Neural-network predictions for real and hypothetical materials (not calculations).

ML-r2SCAN and PBEsol+U predicts that BeScCrO4 (#8) has a high-frequency dielectric constant of 4.92. ML-DFT (r2SCAN) predicts that DyPdSb (F-43m) (at 300 K) has a κ_lat without phonon-isotope scattering of 7.4 W m⁻¹ K⁻¹.